Machine-learning estimates, not calculations

Formula & Space group & Case & Theory & Remark & Result \\
\hline
AlAs & - & Sn interstitial, q = +2, zinc-blende & surrogate r2SCAN & - & hopping barrier for long-range diffusion 1.48 eV \\
α-Al2O3 & - & C on the O sublattice next to Fe substituting for Al & ML-predicted HSE06 & - & fixed-charge binding energy (q = +3) 1.52 eV \\
wurtzite GaN & - & substitutional Nb on the Ga site immediately neighbouring the Na-on-Ga substitution & estimated HSE06 & shallow levels aren't counted & energy of the 0/-1 transition above the valence band top 3.01 eV \\
rhombohedral LaAlO3 & - & Ta_Al-Cr_i complex & ML-predicted HSE06 & shallow levels aren't counted & transition level above valence band (+4/+3) 2.33 eV \\
HfSiO4 & I41/amd & complex of Ta on the Hf site and the Hf vacancy & ML-predicted HSE06 & shallow levels aren't counted & ε(-1/-3) referenced to the valence band edge 1.85 eV \\
Ge-I & - & complex of an extra N atom between lattice sites and one Ga atom in place of a host Ge atom at nearest-neighbour separation & ML-estimated HSE06 & - & fixed-charge binding energy (q = -1) 0.32 eV \\
baddeleyite-type HfO2 & - & Si_Hf-Na_i pair & surrogate HSE06 & shallow levels aren't counted & 0/-1 charge-state transition energy above the VBM 4.71 eV \\
ZrN & - & substitutional Re on the Zr sublattice diffusing with a Zr vacancy, rock-salt & ML-estimated r2SCAN & - & hopping barrier for long-range diffusion 3.92 eV \\
beta-Ga2O3 & - & complex of one Sn atom in place of a host Ga atom and F at an interstitial site at nearest-neighbour separation & surrogate HSE06 & shallow levels aren't counted & transition level above valence band (+1/0) 0.78 eV \\
ZrSiO4 & I41/amd & As_O-V_O pair in charge state +1, zircon-type & ML-estimated r2SCAN & - & diffusion barrier 2.61 eV \\
bulk hexagonal BN & - & Ga_N-Fe_i pair & ML-HSE06 & - & binding energy (positive if they attract) (Ga_N(-2) + Fe_i(0) → Ga_N–Fe_i(-2)) 1.87 eV \\
zinc-blende InP & F-43m & Ga on P's site next to interstitial vanadium (V, which isn't a vacancy) & surrogate HSE06 & - & binding energy (positive if they attract) (Fermi level at mid-gap) 1.74 eV \\
Si-I & - & first-neighbour pair formed by an extra C atom between lattice sites and an empty Si lattice site & estimated HSE06 & - & binding energy with pair and constituents neutral 3.23 eV \\
cubic diamond (C) & - & As_C-Mn_i pair & ML-predicted HSE06 & - & energy lowering upon pairing, As_C(+1) + Mn_i(-1) → As_C–Mn_i(0) 2.38 eV \\
alpha-quartz SiO2 & - & nearest-neighbour pair of the F interstitial and Ca at a site normally held by Si & ML-estimated HSE06 & - & E_B (neutral) 1.97 eV \\
4H-SiC & P63mc & beryllium on the silicon site next to substitutional magnesium on the carbon sublattice & ML-predicted HSE06 & shallow levels aren't counted & transition level above valence band (+2/+1) 0.57 eV \\
wurtzite AlN & - & Mn_Al-Mn_Al pair & ML-predicted HSE06 & - & binding energy (positive if they attract) (Mn_Al(0) + Mn_Al(+1) → Mn_Al–Mn_Al(+1)) 0.44 eV \\
tetragonal SrTiO3 & - & +2 state of Ni in interstitial configuration & surrogate r2SCAN & - & diffusion barrier 1.42 eV \\
cubic In2O3 & - & Y replacing an In atom beside a B atom occupying an In site & surrogate HSE06 & shallow levels aren't counted & +1/0 ionization level above the VBM 0.75 eV \\
crystalline InGaZnO4, with Ga and Zn ordered in rows & - & nearest-neighbour configuration of Mg substituting for Ga and substitutional Sn on the In site & ML-HSE06 & - & binding energy evaluated at the conduction band's bottom 0.34 eV \\
SnO & P4/nmm & C_i [+2], tetragonal & surrogate r2SCAN & - & migration barrier 1.03 eV \\
TaN & P-6m2 & In migration by the vacancy mechanism, WC-type, on N's site, paired with a vacancy of N & ML-predicted r2SCAN & - & migration barrier 5.31 eV \\
GeO2 & P42/mnm & Mo migration by the interstitial mechanism, rutile, charge +3 & ML-predicted r2SCAN & - & migration barrier 2.2 eV \\
ZnSe & - & Cr(i)(+2), zinc-blende & ML-r2SCAN & - & migration enthalpy 0.65 eV \\
bixbyite Y2O3 & - & nearest-neighbour pair of the V_O defect and a single Li atom replacing Y & ML-HSE06 & shallow levels aren't counted & 0/-1 transition level relative to the CBM (downward) 1.64 eV \\
La2O3 & P-3m1 & As migration by the interstitial mechanism, hexagonal, charge +5 & estimated HSE06 & - & energy barrier for diffusion (excluding formation) 1.87 eV \\
rock-salt MgO & - & Ti at a site normally held by Mg paired with Lu substituting for Mg at nearest-neighbour distance & surrogate HSE06 & - & binding energy at E_F = mid-gap -0.37 eV \\
beta-Si3N4 & - & single Cr interstitial adjacent to Ta at a site normally held by Si & ML-predicted HSE06 & - & binding energy for E_F pinned at mid-gap 0.52 eV \\
ZnTe & F-43m & silicon migration by the interstitial mechanism, zinc-blende, charge +2 & ML-predicted r2SCAN & - & migration barrier 0.71 eV \\
Cu2O & Pn-3m & Co migration by the interstitial mechanism, cuprite, charge +2 & ML-predicted HSE06 & - & migration barrier 0.64 eV \\
wurtzite BeO & P63mc & Li in place of one Be atom paired with Ti substituting for Be & estimated HSE06 & - & binding energy (positive if they attract) (Li_Be(-1) + Ti_Be(-2) → Li_Be–Ti_Be(-3)) -0.9 eV \\
cubic GaP & - & single H interstitial next to Be occupying one Ga site & surrogate HSE06 & shallow levels aren't counted & ε(0/-2) referenced to the valence band edge 1.92 eV \\